Calculated results with some random noise added

Formula & Space group & Case & Method & Binding energy (positive if they attract) (Lu_Hf(-1) + W_Hf(-1) → Lu_Hf–W_Hf(-2)) [eV] \\
\hline
monoclinic HfO2 & P2_1/c & Lu at the Hf position complexed with W at the Hf position & approximate HSE & -0.44 \\